## ScTi3N3 in Cm, (010) surface
ML-r²SCAN results
surface energy σ: 1.82 J/m²